Estimated by a model fitted to DFT

crystal	space group	case	method	remark	result
4H-SiC	P63mc	complex of B at a Si site and a S_Si substitution	surrogate HSE06	shallow levels aren't counted	+1/0 ionization level above the VBM 2.34 eV
monoclinic ZrO2	P21/c	substitutional Ca on the Zr sublattice paired with Na replacing a Zr atom	ML-predicted HSE06	-	pair binding energy for a Fermi level at mid-gap -0.97 eV
polar orthorhombic HfO2	-	P on Hf's site next to interstitial Co	ML-predicted HSE06	shallow levels aren't counted	transition level above valence band (-3/-4) 5.42 eV